Machine-learning estimates for real and hypothetical materials:

formula & theory & remark & work of separation [J/m²] \\
\hline
bilayer NiS & ML-r²SCAN+rVV10 & this method failed a lab check & 0.454 \\
bilayer ZrNI & ML-r²SCAN+rVV10 & this method failed a lab check & 0.261 \\
2L-Mg$_{2}$Al$_{2}$Se$_{5}$ & ML-r²SCAN+rVV10 & this method failed a lab check & 0.239 \\
2L-Ga$_{2}$S$_{5}$ & ML-r²SCAN+rVV10 & this method failed a lab check & 0.294 \\
2L-MnGeTe$_{3}$ & ML-r²SCAN+rVV10 & this method failed a lab check & 0.325 \\
2L-NiI$_{2}$O$_{6}$ & ML-r²SCAN+rVV10 & this method failed a lab check & 0.752 \\
2L-Ta$_{2}$Pd$_{3}$Te$_{5}$ & ML-r²SCAN+rVV10 & this method failed a lab check & 0.355 \\
2L-MoCdTeO$_{6}$ & ML-r²SCAN+rVV10 & this method failed a lab check & 0.552 \\